Estimated by a model fitted to DFT

[surrogate HSE06 hybrid DFT] TiO2 (I41/amd, tetragonal), interstitial W (W(i)) diffusion, anatase, +3 charge state: migration barrier = 1.86 eV
[ML-predicted r2SCAN meta-GGA] YF3 (Pnma), Au migration by the interstitial mechanism, orthorhombic, charge +1: migration barrier = 1.15 eV
[estimated HSE06 hybrid DFT] Sc2O3 (Ia-3, cubic), interstitial Hf (Hf(i)) diffusion, bixbyite, neutral: migration barrier = 2.03 eV
[ML-r2SCAN meta-GGA] AlN (P63mc, hexagonal), interstitial Be (Be(i)) diffusion, wurtzite, neutral: migration barrier = 1.42 eV
[ML-predicted r2SCAN meta-GGA] SiC (F-43m, cubic), interstitial N (N(i)) diffusion, 3C, -1 charge state: migration barrier = 2.32 eV
[surrogate r2SCAN meta-GGA] ZrO2 (P21/c, monoclinic), interstitial Fe (Fe(i)) diffusion, monoclinic, +2 charge state: migration barrier = 3.26 eV
[ML-predicted HSE06 hybrid DFT] CdTe (F-43m, cubic), Cd-vacancy-assisted migration of Cd-site Ti, zinc-blende, neutral: migration barrier = 1.55 eV
[ML-estimated r2SCAN meta-GGA] TiSi2 (Fddd), Au migration by the vacancy mechanism, C54, on Ti's site, paired with a vacancy of Ti: migration barrier = 4.48 eV
[ML-estimated r2SCAN meta-GGA] Ga2O3 (C2/m), P migration by the interstitial mechanism, β-phase, charge +1: migration barrier = 1.05 eV
[surrogate r2SCAN meta-GGA] HfO2 (P21/c, monoclinic), interstitial Co (Co(i)) diffusion, monoclinic, +1 charge state: migration barrier = 3 eV
[ML-r2SCAN meta-GGA] In2O3 (Ia-3), Al migration by the interstitial mechanism, bixbyite, charge +1: migration barrier = 1.48 eV
[surrogate HSE06 hybrid DFT] WS2 (P63/mmc, hexagonal), interstitial Cu (Cu(i)) diffusion, bulk 2H, +2 charge state: migration barrier = 0.69 eV
[ML-estimated r2SCAN meta-GGA] GaP (F-43m, cubic), P-vacancy-assisted migration of P-site I, zinc-blende, -1 charge state: migration barrier = 3.16 eV
[ML-predicted r2SCAN meta-GGA] Cu2O (Pn-3m, cubic), interstitial Fe (Fe(i)) diffusion, cuprite, +1 charge state: migration barrier = 0.44 eV
[ML-HSE06 hybrid DFT] LiTaO3 (R3c, rhombohedral), interstitial Si (Si(i)) diffusion, rhombohedral, +4 charge state: migration barrier = 2.56 eV
[ML-r2SCAN meta-GGA] InP (F-43m, cubic), interstitial K (K(i)) diffusion, zinc-blende, +1 charge state: migration barrier = 1.11 eV
[ML-estimated r2SCAN meta-GGA] BeO (P63mc, hexagonal), Be-vacancy-assisted migration of Be-site Ti, wurtzite, neutral: migration barrier = 2.31 eV
[estimated r2SCAN meta-GGA] Al2O3 (R-3c, rhombohedral), interstitial Fe (Fe(i)) diffusion, corundum, +1 charge state: migration barrier = 2.51 eV
[estimated r2SCAN meta-GGA] ZnSe (F-43m, cubic), interstitial Hf (Hf(i)) diffusion, zinc-blende, +2 charge state: migration barrier = 1.38 eV
[surrogate r2SCAN meta-GGA] ZrSiO4 (I41/amd, tetragonal), interstitial Ta (Ta(i)) diffusion, zircon-type, +2 charge state: migration barrier = 0.52 eV
[surrogate HSE06 hybrid DFT] WSe2 (P63/mmc, hexagonal), interstitial Ga (Ga(i)) diffusion, bulk 2H, +3 charge state: migration barrier = 1.25 eV
[estimated r2SCAN meta-GGA] YOF (R-3m), Pd migration by the interstitial mechanism, rhombohedral, charge 0: migration barrier = 1.32 eV
[ML-estimated r2SCAN meta-GGA] LaAlO3 (R-3c, rhombohedral), interstitial Cd (Cd(i)) diffusion, rhombohedral, neutral: migration barrier = 1.06 eV
[ML-estimated HSE06 hybrid DFT] GeO2 (P42/mnm), Cr migration by the interstitial mechanism, rutile, charge +3: migration barrier = 1.65 eV
[ML-predicted HSE06 hybrid DFT] ZnS (F-43m, cubic), interstitial Sb (Sb(i)) diffusion, zinc-blende, +1 charge state: migration barrier = 0.76 eV
[ML-predicted r2SCAN meta-GGA] HfZrO4 (Pc), Fe migration by the interstitial mechanism, ordered ferroelectric, charge +3: migration barrier = 2.4 eV
[ML-estimated r2SCAN meta-GGA] Si3N4 (P63/m, hexagonal), interstitial Te (Te(i)) diffusion, β-phase, +2 charge state: migration barrier = 0.22 eV
[surrogate r2SCAN meta-GGA] Si (Fd-3m), Cr migration by the interstitial mechanism, diamond-cubic, charge 0: migration barrier = 1 eV
[ML-predicted r2SCAN meta-GGA] AlAs (F-43m, cubic), As-vacancy-assisted migration of As-site Se, zinc-blende, -2 charge state: migration barrier = 2.95 eV
[estimated r2SCAN meta-GGA] TaC (Fm-3m, cubic), interstitial F (F(i)) diffusion, rock-salt: migration barrier = 1.34 eV
[ML-HSE06 hybrid DFT] GaAs (F-43m, cubic), interstitial W (W(i)) diffusion, zinc-blende, neutral: migration barrier = 1.45 eV
[ML-predicted HSE06 hybrid DFT] GaN (P63mc), Bi migration by the interstitial mechanism, wurtzite, charge -1: migration barrier = 1.38 eV